Estimates, from a fitted model

Columns: ML-estimated Knoop hardness [HV]; ML-estimated energy of formation [eV/atom]; ML-estimated thermal conductivity [W m⁻¹ K⁻¹]; ML-estimated linear thermal expansivity [10⁻⁶ K⁻¹]; ML-estimated Debye temperature [K]
NdFeSe3: 257, -1.29, 1.1, 14.3, 230
Fe0.97Sb1.99As0.008P0.012O4: 266, -1.49, 2.3, 9.4, 260
Cr4Zn3As6O24: 881, -1.77, 3.7, 7.3, 480
Mg0.82Al0.405Si0.7285C0.0465O3: 1309, -3.21, 3.2, 7.4, 780
Er2AuH6: 351, -0.46, 15, 14.8, 280
Pt0.87W0.13C: 1364, 0.25, 18, 6.5, 320
HoPdNb: 364, -0.51, 18, 10.2, 230
BiH3: 108, 0.28, 4.1, 24.6, 150
Ba2.67La0.5Sn0.5Sb2.33Se8: 138, -1.24, 0.40, 16.5, 190
cubic SrNbHfTaBr (Im-3m): 341, -0.54, 9, 11.7, 200
MgAlPd: 631, -0.66, 55, 15.6, 340
Zn25Co21: 338, -0.10, 29, 14.6, 370
TaTiIn: 437, -0.19, 11, 9.3, 280
Nb2AlN: 469, -0.85, 24, 8.4, 510
hexagonal Ti0.7536Si0.1884Fe1.902Mo0.156 (P6_3/mmc): 1195, -0.32, 8, 10.9, 500
Ni2O: 461, -0.62, 24, 12.7, 390